README: all listed values are machine-learned estimates of what the stated method would give and should not be cited as calculations or measurements. Some random noise has been added.

Surrogate r2SCAN | the Ni_i defect in the interfacial region of Li/SiGe(110) (remark: an idealized interface) | best-site segregation energy (interface minus semiconductor interior) | -0.55 eV
The predicted bulk-to-interface segregation energy for an interstitial Cr atom located at the Si(110)/YZn3 (relaxed from COD 2106397) boundary (remark: an idealized interface), using surrogate r2SCAN, is about -1.56 eV.
The surrogate r2SCAN prediction for the segregation energy per atom (most stable interface position minus a position inside the semiconductor) of one Hf atom in an interstitial position at the boundary between Si(110) and a film of Cu3Se2 (remark: an idealized interface) is -4.48 eV.
Based on surrogate r2SCAN, the solute segregation energy (energy with the dopant at its preferred interface site less that with it in the semiconductor) for a single B interstitial at the interface that SiGe(001) forms with Zn (remark: an idealized interface) is estimated at about -2.9 eV.
Note on H at an interstitial site at the interface of SiGe(001) with an overlayer of W (bcc) (remark: an idealized interface): segregation energy with surrogate r2SCAN is -1.0 eV.
Surrogate r2SCAN | a single N interstitial at the Ge(001) face beneath a layer of amorphous Ti0.8Zr0.2O2 (remark: an idealized interface; a learned potential made the glass) | dopant segregation energy (positive if the dopant prefers the semiconductor interior to every interface site) | -2.1 eV
Surrogate r2SCAN puts the dopant segregation energy (best interface site relative to the semiconductor interior, negative if the interface is preferred) for YPd3 on Ge(001) with the Cr_i defect at the interface (remark: an idealized interface) at -1.3 eV.
The surrogate r2SCAN functional places the interface segregation energy (lowest-energy interface site minus semiconductor bulk site) for Al substituting for Si at the plane of contact between ZrRh3 and Si(001) (remark: an idealized interface) at -2.0 eV.
